Surrogate-model predictions

Ta2Ni(211) [I4/mcm] on a Zn2V2O7(110) [C2/m] substrate; ML-r2SCAN+rVV10 (remark: this method failed a lab check: work of separation); work of separation 3.19 J/m²
SrHg(110) [Pm-3m] on an YMg(100) [Pm-3m] substrate; ML-r2SCAN+rVV10; work of separation 1.49 J/m²
Fm-3m Cu(100) on P63/mmc Ti(0001); ML-r2SCAN+rVV10; work of separation 4.25 J/m²
ZrS(001) [P4/nmm] on a W2B(101) [I4/mcm] substrate; ML-r2SCAN+rVV10; work of separation 3.01 J/m²
Ba3GeO(010) [Pnma] on a Cs2S(100) [Pnma] substrate; ML-r2SCAN+rVV10; work of separation 0.62 J/m²
Mo3Ge(110) [Pm-3n] on a ZnTe(110) [F-43m] substrate; ML-r2SCAN+rVV10 (remark: this method failed a lab check: work of separation); work of separation 2.36 J/m²
Nb(111) [Im-3m] on an Ir(100) [Fm-3m] substrate; ML-r2SCAN+rVV10; work of separation 5.64 J/m²
CaCd2As2(0001) [P-3m1] on a CdF2(111) [Fm-3m] substrate; ML-r2SCAN+rVV10; work of separation 0.53 J/m²